Rough figures, taken from calculations and perturbed at random

1. anatase TiO2, substitutional N on the O site immediately neighbouring a single Y atom replacing Ti: approximate HSE06 fixed-charge binding energy (q = +1) 0.72 eV
2. molybdenite (MoS2) (P63/mmc), Re-on-Mo substitution with an extra H atom between lattice sites as its nearest neighbour: approximate HSE06 (remark: the donor level of Re_Mo is probably too deep) binding energy (positive if they attract) (Fermi level at the conduction band's bottom) 0.76 eV
3. α-quartz SiO2 (P3221), Zr_Si-Zr_Si complex: approximate HSE06 binding energy of the neutral pair -0.37 eV
4. monoclinic ZrO2 (P21/c), Si occupying one Zr site immediately neighbouring Sr occupying one Zr site: approximate HSE06 (remark: the host may rearrange around Si_Zr–Sr_Zr(0); the host may rearrange around Sr_Zr(0)) binding energy (positive if they attract) (Si_Zr(0) + Sr_Zr(0) → Si_Zr–Sr_Zr(0)) 1.5 eV
5. InGaZnO4 (P2/m), nearest-neighbour configuration of a single N atom replacing O and the V_O defect, an ordered alloy: approximate HSE06 binding energy associated with N_O(-1) + v_O(0) → N_O–v_O(-1) 0.38 eV
6. α-GaN, Li substituting for Ga directly beside a single Mg atom replacing Ga: approximate HSE06 (remark: the host may rearrange around Li_Ga–Mg_Ga(+1)) binding energy for Li_Ga(+1) + Mg_Ga(0) → Li_Ga–Mg_Ga(+1) 1.18 eV
7. polar orthorhombic HfO2, H interstitial as a nearest neighbour of a vacancy on the O sublattice: approximate HSE06 charge-conserving binding energy for v_O(+2) + H_i(+1) → v_O–H_i(+3) 0.26 eV
8. rhombohedral LaAlO3 (R-3c), Si_Al-V_La pair: approximate HSE06 (remark: the host may rearrange around Si_Al–v_La(0)) binding energy with pair and constituents neutral 4.51 eV
9. zircon, ZrSiO4, P on the Si site paired with P replacing a Si atom: approximate HSE06 charge-conserving binding energy for P_Si(-1) + P_Si(+1) → P_Si–P_Si(0) 0.08 eV
10. silicon, nearest-neighbor pair of a C_i interstitial and a C_Si substitution: approximate HSE06 binding energy (attraction positive) for C_Si(0) + C_i(-1) → C_Si–C_i(-1) 1.32 eV
11. cubic Sc2O3, nearest-neighbour pair of the H interstitial and a vacancy on the O sublattice: approximate HSE06 (remark: the atom fills the vacancy) binding energy in the neutral charge state 2.98 eV
12. monoclinic Ga2O3, S on O's site next to Ti on Ga's site: approximate HSE06 (remark: S_O–Ti_Ga(+5) may not be converged; S_O(+4) may not be converged; the host may rearrange around S_O(+4)) complex binding energy for total charge +5 -1.78 eV
13. 4H-SiC (P63mc), substitutional F on the C site paired with a single Ga atom replacing Si at nearest-neighbour distance: approximate HSE06 stabilization energy of the pair in F_C(+1) + Ga_Si(-1) → F_C–Ga_Si(0) 1.37 eV
14. wurtzite AlN (P63mc), Sc in place of one Al atom paired with Si in place of one Al atom: approximate HSE06 binding energy (positive if they attract) (Sc_Al(0) + Si_Al(-1) → Sc_Al–Si_Al(-1)) 0.75 eV
15. alpha-Al2O3 (R-3c), V_Al-V_O complex: approximate HSE06 (remark: v_Al can rearrange into a lower defect) binding energy evaluated at mid-gap 2.79 eV
16. HfZrO4 (Pc), Al on Hf's site next to Sc on Hf's site, an ordered alloy: approximate HSE06 binding energy of the -2 complex -0.07 eV